At the ML-DFT-r2SCAN level, Mg3RhZn8 (space group No. 160) shows a C12 of 54 GPa.